Surrogate-model predictions

According to surrogate r2SCAN+rVV10, a film of K2O(111) on TlF3(101) has a work of separation of 1.81 J/m². According to surrogate r2SCAN+rVV10, GeO2(0001) (quartz type) with a Be(0001) overlayer (remark: this method failed a lab check: a work of adhesion's change between two substrates) has a work of separation of 0.3 J/m². At the surrogate r2SCAN+rVV10 level, a film of LaMg3(110) on LiO(11-20) (remark: this method failed a lab check: work of separation) shows a work of separation of 7.11 J/m². According to surrogate r2SCAN+rVV10, a film of MoP(10-11) on NbB2(11-20) has a work of separation of 3.59 J/m².